Predictions of a model fitted to DFT for known or invented materials (not first-principles results).

Q: What does ML-r2SCAN+rVV10 give for a NdHg(110)/ZrRu(100) junction, coincidence cell 4 (remark: this method failed a lab check)?
A: The ideal work of separation is 3.16 J/m2.

Q: What does ML-r2SCAN+rVV10 give for a neodymium oxybromide (001)/SrCuAs(11-20) junction, coincidence cell 3 (remark: this method failed a lab check)?
A: The ideal work of separation is 0.36 J/m2.

Q: What does ML-r2SCAN+rVV10 give for a zirconium(0001)/cadmium telluride (100) junction, coincidence cell 2 (remark: this method failed a lab check)?
A: The ideal work of separation is 2.17 J/m2.

Task: estimate the ML-r2SCAN+rVV10 result for a potassium hexachloroplatinate (100)/hexagonal molybdenum disulfide (0001) junction (remark: this method failed a lab check).
Answer: ideal work of separation 0.19 J/m2

Task: estimate the ML-r2SCAN+rVV10 result for a sodium(100)/Mo2GaC(10-10) junction (remark: this method failed a lab check).
Answer: ideal work of separation 1.06 J/m2

Task: estimate the ML-r2SCAN+rVV10 result for Pm-3m NdCd(111) on Fd-3m MgAl2O4(111) (remark: this method failed a lab check).
Answer: ideal work of separation 3.03 J/m2

Q: What does ML-r2SCAN+rVV10 give for a Bi2OS2(001)/MnIr(110) junction (remark: this method failed a lab check)?
A: The ideal work of separation is 2.38 J/m2.

Task: estimate the ML-r2SCAN+rVV10 result for an yttrium phosphide (100)/copper germanium telluride (010) junction, coincidence cell 4 (remark: this method failed a lab check).
Answer: ideal work of separation 0.63 J/m2

Task: estimate the ML-r2SCAN+rVV10 result for a sodium antimonide (10-10)/tetragonal hafnium oxide (100) junction, coincidence cell 2 (remark: this method failed a lab check).
Answer: ideal work of separation 0.94 J/m2

Q: What does ML-r2SCAN+rVV10 give for P63/mmc Be(0001) on Fm-3m TaN(100), fit 2 (remark: this method failed a lab check)?
A: The ideal work of separation is 2.40 J/m2.

Task: estimate the ML-r2SCAN+rVV10 result for I41/amd YSi2(103) on R-3m Sb2Te3(0001) (remark: this method failed a lab check).
Answer: ideal work of separation 0.46 J/m2

Task: estimate the ML-r2SCAN+rVV10 result for Fm-3m Ba2MgWO6(100) on Pnnm PtO2(110) (remark: this method failed a lab check).
Answer: ideal work of separation 1.92 J/m2

Q: What does ML-r2SCAN+rVV10 give for a zinc fluoride (100)/barium triselenide (100) junction (remark: this method failed a lab check)?
A: The ideal work of separation is 0.84 J/m2.

Task: estimate the ML-r2SCAN+rVV10 result for a lanthanum oxysulfide (0001)/aluminum antimonide (110) junction (remark: this method failed a lab check).
Answer: ideal work of separation 0.78 J/m2

Q: What does ML-r2SCAN+rVV10 give for an indium oxyfluoride (011)/beryllium oxide (11-20) junction (remark: this method failed a lab check)?
A: The ideal work of separation is 1.24 J/m2.

Q: What does ML-r2SCAN+rVV10 give for P212121 Ag2SiO3(011) on P42/mnm MoO2(100) (remark: this method failed a lab check)?
A: The ideal work of separation is 1.22 J/m2.

Task: estimate the ML-r2SCAN+rVV10 result for a lithium bromide (100)/titanium dioxide (101) (I41/amd) junction (remark: this method failed a lab check).
Answer: ideal work of separation 0.47 J/m2

Task: estimate the ML-r2SCAN+rVV10 result for a trinickel boride (010)/silicon(110) junction (remark: this method failed a lab check).
Answer: ideal work of separation 4.51 J/m2

Task: estimate the ML-r2SCAN+rVV10 result for a lutetium titanate (110)/magnesium iodide (01-11) junction (remark: this method failed a lab check).
Answer: ideal work of separation 0.54 J/m2

Q: What does ML-r2SCAN+rVV10 give for P63/mmc Mg(10-11) on Pm-3m PbTiO3(100) (remark: this method failed a lab check)?
A: The ideal work of separation is 1.72 J/m2.

Task: estimate the ML-r2SCAN+rVV10 result for a calcium selenide (100)/barium triselenide (001) junction (remark: this method failed a lab check).
Answer: ideal work of separation 0.33 J/m2

Task: estimate the ML-r2SCAN+rVV10 result for an antimony(01-15)/yttrium orthoaluminate (100) junction (remark: this method failed a lab check).
Answer: ideal work of separation 0.47 J/m2

Task: estimate the ML-r2SCAN+rVV10 result for a ruthenium disulfide (100)/yttrium orthoaluminate (100) junction (remark: this method failed a lab check).
Answer: ideal work of separation 1.17 J/m2

Q: What does ML-r2SCAN+rVV10 give for a strontium orthovanadate (01-12)/vanadium pentoxide (001) junction (remark: this method failed a lab check)?
A: The ideal work of separation is 0.49 J/m2.